Learned estimates of DFT results for possibly hypothetical materials

At the ML-r²SCAN+U level, MnAlCl6 (C2) shows a CBM effective mass of 3.0 m_e.